Estimates, from a fitted model

Each compound, then its ML-estimated volume per atom [Å³]
Ti5.064Si2.464Al0.2832Pd0.1888: 15.6
MgHg2Cl6: 26
BaCdB2O5 (C2/c): 13.2
RbCaP3O9: 15.4
VTeSe4 (Cmmm): 24
Na0.8K0.2Br: 29
CsCdAsO4: 17.9
Si3H8Se3B2 (P2_1/c): 15.6
CsC8Br3N6: 21
Zn0.97Sc0.03O: 12.1
Lu5O2Br9: 26
Cs2FeC5Cr6O: 13.7
Mg2Co6Ni2Ge5: 13.2
PtC4O4: 16.6
Pr2Si2.35Al0.5O3.5N3.65: 13.1
YbTaPb2O6 (Fm-3m): 14.2
TmNiPb: 20
Ba2ScInSe5 (Cmc2_1): 29
K4Al9Se9: 27
HoSe2: 22
Nb2SbS4: 20
SrCaGaSiN: 21
SbH12C6N3: 10.4
KFeBPO4F (Pnma): 13.2
H28Pb2Au7C9N3: 11.5
Pr0.5Fe0.5IO: 24
PdBr4: 29
Mn0.4171Cd0.0129Fe0.7Cu1.87BO5: 10.4
ErCr4Al8: 15.7
Ba2MoRuO6: 13.0
SbRu2C6N7O6: 16.7
Ni6TiO8: 9.7